{"formula": "glassy AlAsSe (atomic ratio Al:As:Se = 24:36:40)", "xc": "ML-r2SCAN with HSE06's shift", "remark": "a learned potential made the glass; this method failed a lab check", "estimated Tauc gap [eV]": 1.8}
{"formula": "orthorhombic Mg2Sc3Sn6", "sg": "Cmcm", "case": "(021) surface plane", "xc": "ML-r²SCAN", "specific surface energy [J m-2]": 0.7}
{"formula": "MgS–In0.125Al0.875As0.75P0.25 heterointerface, pseudomorphic on GaAs(001)", "xc": "ML-HSE06 + SOC", "remark": "this method failed a lab check", "Ec(In0.125Al0.875As0.75P0.25) - Ec(MgS) [eV]": -0.3}
{"formula": "SrNiO2", "sg": "I41/amd", "xc": "ML-r2SCAN+U", "mh* [mₑ]": 2.0}
{"formula": "monolayer h-BN on Nb(100)", "xc": "ML-r2SCAN+rVV10", "work per unit area to rigidly separate the interface [J m-2]": 1.1}
{"formula": "hexagonal Ba5Al5Sb", "sg": "P-6m2", "case": "point defect v_Al^×, μ_Al at the Al-rich limit", "xc": "ML-r²SCAN", "ΔEf [eV]": 1.4}
{"formula": "tetragonal Ag2CdGePo4", "sg": "I-4", "xc": "ML-r²SCAN", "shear elastic modulus [GPa]": 11}
{"formula": "Sr2ZnNi2(PO4)4", "sg": "P1", "xc": "ML-r2SCAN+U", "conduction-band effective mass [mₑ]": 10}
{"formula": "amorphous Te55Bi28Hf10Mo7 oxide", "xc": "ML-r²SCAN", "remark": "a learned potential made the glass", "static dielectric constant ε0": 22}
{"formula": "tetragonal La13Co10Sn2", "sg": "I4/mmm", "xc": "ML-r2SCAN+rVV10", "ΔHf [eV/atom]": -0.1}
{"formula": "cubic RbKLiFeF6", "sg": "F-43m", "xc": "ML-r2SCAN, quasi-harmonic to first order", "average linear CTE at 300 K (r2SCAN) [ppm/°C]": 36}
{"formula": "glassy Si–La–Ga–O (21.1 at.% Si, 7.5 at.% La, 7.2 at.% Ga and 64.2 at.% O)", "xc": "ML-r2SCAN+rVV10", "remark": "a learned potential made the glass", "ΔE_form [eV/atom]": -3.0}